This document contains no calculations or measurements, only machine-learned estimates of what each named method would give. Some random noise has been added.

System: a complex of substitutional Te and an Au interstitial in diamond cubic silicon (Fd-3m); functional: ML-estimated DFT-HSE06; binding energy of the complex (neutral defects, isolated defects minus complex): about 0.7 eV.
Entry for Sn on a host lattice site located at the silicon(001)/amorphous Ga0.9Al0.1O1.5 boundary (remark: an idealized interface; a learned potential made the glass): ML-estimated DFT-r2SCAN best-site segregation energy = 0.26 eV.
For the complex binding energy (positive means attraction) for neutral pair from neutral constituents of Cr at the W position adjacent to vanadium at an interstitial site in 2H-WSe2 (P6_3/mmc, No. 194), ML-estimated DFT-HSE06 yields 2.3 eV.
For the 1NN complex of one Sb atom in place of a host Se atom with substitutional C on the W site in tungsten diselenide monolayer, the neutral binding energy (referenced to the two isolated neutral defects, positive if pairing is favoured) expected from ML-estimated DFT-HSE06 is 1.3 eV.
What does ML-estimated r2SCAN+rVV10 give for the impurity-modified work of separation of the interface between tin(100) and rock salt-type hafnium nitride (001) containing 9.8e14 H atoms per square centimetre (remark: this method has passed no lab check, and failed one on pairs that react)? 1.26 J m⁻².
The ML-estimated DFT-r2SCAN result for the segregation energy (energy change on moving the dopant from inside the semiconductor to its most stable interface site) of Ga on a host lattice site at the interface of silicon(111) with an overlayer of rhenium (hcp) (remark: an idealized interface) is -1.2 eV.
Q: What is the ML-estimated DFT-r2SCAN relaxed work of separation (impurity left on the energetically preferred surface) for a layer of iridium(111) on a substrate of zirconia(111) (baddeleyite type) with N at 0.12 monolayer coverage sandwiched between them (remark: not checked against measurements)? A: 0.8 J m⁻².
Our ML-estimated DFT-HSE06 estimate of the association energy (positive means attraction) for neutral pair from neutral constituents for the N-W pair (N_As–W_Al) in B3 AlAs is 0.45 eV.
Evaluating the relaxed interfacial work of separation for zirconia(-111) (baddeleyite type) covered first with 13.5 atoms of Mg per square nanometre and then with copper(111) (remark: not checked against measurements) with ML-estimated DFT-r2SCAN gives 1.0 J m⁻².
The attachment energy (one extra neutral interstitial joining a neutral cluster, positive if bound) for Pt at an interstitial site bound to a vacancy with three Si on neighbouring lattice sites in α-Ge, according to ML-estimated DFT-HSE06, is about 5.4 eV.
Applied to the nearest-neighbour pair of one C atom in place of a host Se atom and a single O adatom in molybdenum diselenide monolayer (remark: all defects neutral), ML-estimated DFT-HSE06 gives the defect-defect binding energy as 3.0 eV.
As for In substituting for Si at the europium disilicide/SiGe(001) interface (remark: an idealized interface), the segregation energy (dopant energy at the best interface site minus that inside the semiconductor) with ML-estimated DFT-r2SCAN comes out at -0.7 eV.
For reference, the ML-estimated DFT-r2SCAN segregation energy (negative when the best interface site is more stable than a site inside the semiconductor) for Ga on a host lattice site at the interface that germanium(111) forms with platinum digermanide (remark: an idealized interface) is -0.4 eV.
Evaluating the relaxed separation work (lower of the values for leaving the impurity on the film or on the substrate) for C40-type vanadium disilicide (11-21) covered first with 5.7 atoms of Cl per square nanometre and then with silver(111) (remark: this method has passed no lab check, and failed one on pairs that react) with ML-estimated r2SCAN+rVV10 gives 0.6 J m⁻².
When a film of nickel monoaluminide (110) on rock salt-type hafnium nitride (001) with F at an areal density of 8.7 nm^-2 at the interface (remark: not checked against measurements) is treated with ML-estimated DFT-r2SCAN, the separation energy per unit area (after relaxation, impurity kept on the side that minimizes the energy) is 0.43 J m⁻².
For an interface between Ir2Si and silicon(110) containing one Au atom in an interstitial position (remark: an idealized interface), ML-estimated DFT-r2SCAN gives the best-site segregation energy (interface minus semiconductor interior) as -2.4 eV.
Turning to an interface holding Ti at a dose of 5.9e14 cm^-2 between silver(001) and bixbyite-type scandium oxide (110) (remark: this method failed a lab check: a work of adhesion's change between two substrates), the ML-estimated r2SCAN+rVV10 relaxed work of separation amounts to 2.7 J m⁻².
The ML-estimated DFT-HSE06 pairing energy (positive = bound) for neutral pair from neutral constituents for a vacancy of Ge next to N on Ge's site in zinc-blende SiGe (F-43m, an ordered alloy) is 2.0 eV.
